{"compound": "AgSbF6(100) [Ia-3] covered by TiPtGe(100) [F-43m]", "method": "ML-r2SCAN+rVV10 with HSE06 band edges", "valence band offset (TiPtGe relative to AgSbF6) [eV]": 3.04}
{"compound": "MoS2(0001) [R3m] covered by KErS2(10-14) [R-3m]", "method": "ML-r2SCAN+rVV10 with HSE06 band edges", "remark": "4f levels left out", "valence band offset (KErS2 relative to MoS2) [eV]": 0.15}
{"compound": "R-3m RbLaS2(0001) on R-3c Ga2O3(10-11)", "method": "ML-r2SCAN+rVV10 with HSE06 band edges", "valence band offset (RbLaS2 relative to Ga2O3) [eV]": 3.99}
{"compound": "P42/m PdS(110) on R-3c Ga2O3(01-12), fit 2", "method": "ML-r2SCAN+rVV10 with HSE06 band edges", "valence band offset (PdS relative to Ga2O3) [eV]": 1.95}
{"compound": "CuGaS2(110) [I-42d] covered by LiI(100) [Fm-3m]", "method": "ML-r2SCAN+rVV10 with HSE06 band edges", "valence band offset (LiI relative to CuGaS2) [eV]": -0.94}
{"compound": "Pnma Sb2Se3(101) on Fm-3m PbSe(100), fit 3", "method": "ML-r2SCAN+rVV10 with HSE06 band edges", "valence band offset (Sb2Se3 relative to PbSe) [eV]": -1.22}
{"compound": "P-3m1 BaMg2Bi2(0001) on Cmc21 Si2N2O(110), fit 2", "method": "ML-r2SCAN+rVV10 with HSE06 band edges", "valence band offset (BaMg2Bi2 relative to Si2N2O) [eV]": 3.27}
{"compound": "GaAs(110) [F-43m] covered by Ba4Sb2O(001) [I4/mmm], fit 2", "method": "ML-r2SCAN+rVV10 with HSE06 band edges", "valence band offset (Ba4Sb2O relative to GaAs) [eV]": 0.60}
{"compound": "GeO2(10-11) [P3121] covered by BaHCl(001) [P4/nmm]", "method": "ML-r2SCAN+rVV10 with HSE06 band edges", "valence band offset (BaHCl relative to GeO2) [eV]": 2.72}
{"compound": "HgCdTe2(001) [P-4m2] [zincblende (100)] covered by Ba2OTe(001) [P4/nmm]", "method": "ML-r2SCAN+rVV10 with HSE06 band edges", "valence band offset (Ba2OTe relative to HgCdTe2) [eV]": -0.45}
{"compound": "F-43m SiGe(110) on F-43m CdTe(110)", "method": "ML-r2SCAN+rVV10 with HSE06 band edges", "valence band offset (SiGe relative to CdTe) [eV]": 0.96}
{"compound": "ZrS3(001) [P21/m] covered by Ar(100) [Fm-3m]", "method": "ML-r2SCAN+rVV10 with HSE06 band edges", "valence band offset (Ar relative to ZrS3) [eV]": -4.43}